Surrogate-model predictions

Q: What does surrogate HSE06 give for a N interstitial beside Cu on the Al site in α-Al2O3?
A: The binding energy (positive if they attract) (Cu_Al(-1) + N_i(+2) → Cu_Al–N_i(+1)) is 1.94 eV.

Q: What does estimated HSE06 give for a complex of the P_Ga substitutional defect and C substituting for Ga at nearest-neighbour separation in wurtzite GaN (P63mc)?
A: The neutral-state association energy is 1.58 eV.

Task: estimate the ML-HSE06 result for a nearest-neighbor pair of interstitial N and P on the Si site in α-quartz SiO2.
Answer: binding energy (positive if they attract) (Fermi level at the conduction band's bottom) 0.28 eV

Q: What does surrogate HSE06 give for Mo substituting for Ga paired with interstitial Li in cubic GaAs?
A: The binding energy (positive if they attract) (Fermi level at the valence band's top) is -0.43 eV.

Task: estimate the ML-predicted HSE06 result for Li substituting for Ga adjacent to P substituting for O in β-Ga2O3.
Answer: binding energy associated with Li_Ga(-2) + P_O(0) → Li_Ga–P_O(-2) 0.26 eV

Task: estimate the ML-HSE06 result for the Si_O-Fe_i pair in cubic Sc2O3 (Ia-3).
Answer: fixed-charge binding energy for Si_O(-2) + Fe_i(+1) → Si_O–Fe_i(-1) 1.68 eV

Task: estimate the ML-predicted HSE06 result for Mo on Hf's site next to interstitial Li in monoclinic HfO2.
Answer: binding energy of the complex formed via Mo_Hf(+1) + Li_i(+1) → Mo_Hf–Li_i(+2) -0.1 eV

Q: What does estimated HSE06 give for a complex of substitutional As on the C sublattice and Si substituting for C in 4H-SiC?
A: The complex binding energy with E_F at the valence band's top is -0.19 eV.